Surrogate-model predictions

With surrogate HSE, we obtain for As on In's site next to Mn on In's site in zinc-blende InP [F-43m] (remark: shallow levels aren't counted) a transition level above valence band (0/-1) of 1.25 eV.

With estimated HSE, we obtain for the Nᵢ-Fᵢ associate in wurtzite gallium(III) nitride [P6₃mc, #186] (remark: shallow levels aren't counted) a transition level above valence band (-1/-2) of 3.03 eV.